{"formula": "Ga4V2O9(1 1 -1) surface", "sg": "#15", "xc": "ML-r²SCAN", "ionisation energy [eV]": 4.88}
{"formula": "BeCd2S3", "sg": "Cc", "case": "(010) surface", "xc": "ML-r²SCAN", "ionisation energy [eV]": 6.40}
{"formula": "Rb2PbUO6(2 1 0) surface", "sg": "#225", "xc": "ML-r²SCAN", "ionisation energy [eV]": 4.94}
{"formula": "YRh3S6(0001) surface", "sg": "#163", "xc": "ML-r2SCAN+rVV10", "ionisation energy [eV]": 3.56}
{"formula": "Ba2ZrMnZn3Se8", "sg": "Cmc21", "case": "(010) surface", "xc": "ML-r²SCAN", "ionisation energy [eV]": 5.24}
{"formula": "Nb2Cu2Mo5S6Cl2O14(0 1 1) surface", "sg": "#1", "xc": "ML-r2SCAN+U", "ionisation energy [eV]": 6.18}
{"formula": "Ca3Dy2Ge3O12(2 1 1) surface", "sg": "#230", "xc": "ML-r²SCAN", "remark": "4f levels left out", "ionisation energy [eV]": 5.38}
{"formula": "ZnIn2Se3(0001) surface", "sg": "#156", "xc": "ML-r²SCAN", "ionisation energy [eV]": 5.48}
{"formula": "RbBH4", "sg": "I41/a", "case": "(001) surface", "xc": "ML-r²SCAN", "ionisation energy [eV]": 6.99}
{"formula": "molybdenum dibromide dioxide(0001) surface", "sg": "#155", "xc": "ML-r²SCAN", "ionisation energy [eV]": 7.25}
{"formula": "CaTe", "sg": "P63mc", "case": "(11-20) surface", "xc": "ML-r²SCAN", "ionisation energy [eV]": 5.51}
{"formula": "Rb3NdBr6(0001) surface", "sg": "#148", "xc": "ML-r2SCAN+rVV10", "remark": "4f levels left out", "ionisation energy [eV]": 6.35}
{"formula": "CaYTiNbO7", "sg": "Imma", "case": "(100) surface", "xc": "ML-r²SCAN", "ionisation energy [eV]": 6.24}
{"formula": "AlClS(0 0 1) surface", "sg": "#61", "xc": "ML-r2SCAN+rVV10", "ionisation energy [eV]": 7.51}
{"formula": "Cu5AlS4", "sg": "R3m", "case": "(01-12) surface", "xc": "ML-r²SCAN", "ionisation energy [eV]": 4.93}
{"formula": "LiGaSnS4(1 0 0) surface", "sg": "#82", "xc": "ML-r2SCAN+rVV10", "ionisation energy [eV]": 6.58}